Learned estimates of DFT results for possibly hypothetical materials (not calculations).

ML-HSE06 predicts that NaAgPbF6 (P1) has a predicted E_g (direct) of 2.1 eV.

ML-r2SCAN gives CaMg5Sn (Pnma) a D(E_F) of 0.37 per eV per atom.